{"compound": "BP7O10N6", "space_group": "P1", "system": "oxygen interstitial, growth conditions most conducive to defect formation", "method": "ML-r2SCAN with HSE06 band edges", "remark": "further charges may be stable", "formation energy with Fermi level in mid gap [eV]": 3.20}
{"compound": "strontium vanadium oxide Sr2V2O7", "space_group": "C2/m", "system": "molybdenum replacing vanadium, growth conditions most conducive to defect formation", "method": "ML-r2SCAN with HSE06 band edges", "remark": "further charges may be stable", "formation energy with Fermi level in mid gap [eV]": -0.38}
{"compound": "bismuth indium sulfide Bi2In4S9", "space_group": "P-3c1", "system": "sulfur interstitial, growth conditions most conducive to defect formation", "method": "ML-r2SCAN with HSE06 band edges", "remark": "further charges may be stable", "formation energy with Fermi level in mid gap [eV]": 0.98}
{"compound": "K2BeSiS4", "space_group": "C2/c", "system": "oxygen replacing sulfur, growth conditions most conducive to defect formation", "method": "ML-r2SCAN+rVV10 with HSE06 band edges", "remark": "further charges may be stable", "formation energy with Fermi level in mid gap [eV]": 0.79}
{"compound": "CdZnTe2", "space_group": "Pna21", "system": "interstitial H", "method": "an ML model of the study of a defect (r2SCAN, against HSE06's band edges)", "remark": "further charges may be stable", "defect's formation energy in mid-gap, under the growth that favours it [eV]": 2.08}
{"compound": "Mg2TeSe", "space_group": "Cm", "system": "scandium replacing magnesium, growth conditions most conducive to defect formation", "method": "ML-r2SCAN+rVV10 with HSE06 band edges", "remark": "further charges may be stable", "formation energy with Fermi level in mid gap [eV]": 0.46}
{"compound": "fluorite CaF2", "system": "lithium at an interstitial site, growth conditions most conducive to defect formation", "method": "ML-r2SCAN with HSE06 band edges", "remark": "further charges may be stable", "formation energy with Fermi level in mid gap [eV]": -1.57}
{"compound": "CdZnSbAs", "space_group": "Pca21", "system": "fluorine at an interstitial site", "method": "an ML model of the study of a defect (r2SCAN, against HSE06's band edges)", "remark": "further charges may be stable", "defect's formation energy in mid-gap, under the growth that favours it [eV]": 1.01}
{"compound": "Zn2Te3O8", "space_group": "C2/c", "system": "fluorine replacing oxygen, growth conditions most conducive to defect formation", "method": "ML-r2SCAN with HSE06 band edges", "remark": "further charges may be stable", "formation energy with Fermi level in mid gap [eV]": 0.55}
{"compound": "wurtz-stannite Ag2CdGeS4", "system": "fluorine replacing sulfur, growth conditions most conducive to defect formation", "method": "ML-r2SCAN with HSE06 band edges", "remark": "further charges may be stable", "formation energy with Fermi level in mid gap [eV]": 0.96}
{"compound": "Al2SbAs", "space_group": "I-42d", "system": "hydrogen at an interstitial site, growth conditions most conducive to defect formation", "method": "ML-r2SCAN+rVV10 with HSE06 band edges", "remark": "further charges may be stable", "formation energy with Fermi level in mid gap [eV]": 1.69}
{"compound": "Li3SbSe4", "space_group": "Pmn21", "system": "Sb on Se's site, in the growth that favours it most", "method": "ML-r2SCAN+rVV10 with HSE06 band edges", "remark": "further charges may be stable", "formation energy with Fermi level in mid gap [eV]": 2.29}